magnesium platinum oxide (Mg2Pt3O8) (C2/m, no. 12), (110) surface plane, from the bulk band edges / ML-HSE06 / E_vac − E_VBM: 7.16 eV
Ca-Pd-Ga compound CaPd4Ga6 (P-6m2, no. 187), (10-10) surface plane / ML-r2SCAN / E_surf: 1.04 J/m^2
rubidium fluoride (RbF) (Fm-3m, no. 225) / ML-evGW0 / predicted electronic band gap: 10.60 eV
K10Be4O9 (P-1) / ML-r2SCAN / predicted electronic band gap: 2.97 eV
amorphous TaSiSrTiOxNy (Ta:Si:Sr:Ti = 42:32:16:10, O:N = 69:31) / ML-r2SCAN (remark: a learned potential made the glass) / E_form: -2.39 eV per atom
Ba-Ag-Au-Sn compound Ba2AgAu6Sn (C2/m, no. 12) / ML-r2SCAN / G-modulus: 14.2 GPa
beryllium aluminum boride (BeAl2B28) (P1, no. 1) / ML-r2SCAN / static relative permittivity: 15.0
Li2CuBr4 (Cmmm) / ML-r2SCAN+U / hole effective mass: 2.15 m_0
Th-Ni compound ThNi3 (P6_3/mmc, no. 194), (0001) surface plane / ML-r2SCAN / E_vac − E_F: 3.60 eV
Ta-V-Cu-Ag compound TaVCuAg (P4_2/m, no. 84) / ML-r2SCAN+rVV10 / formation energy from the elements: 0.14 eV per atom
3C-SiC(100) covered by YIn3 / ML-r2SCAN with HSE06 band edges (remark: this method failed a lab check) / electron barrier height: 0.39 eV
crystalline ReGaC2 on amorphous HfO2 with 2 O/nm² between them / ML-r2SCAN (remark: a learned potential made the glass; this method failed a lab check) / effective work function: 4.62 eV